Properties predicted by machine learning for possibly hypothetical materials (not calculations):

We ran ML-r²SCAN+rVV10 on a (001)-oriented surface of BaS4Tm2 in Pnma (from the bulk band edges) (remark: 4f levels left out) and found that its E_vac − E_VBM is 5.8 eV.
When a (101)-oriented surface of O7Pb3Ti2 in Imm2 (from the bulk band edges) is calculated with ML-DFT-HSE06, the E_vac − E_VBM is 5.7 eV.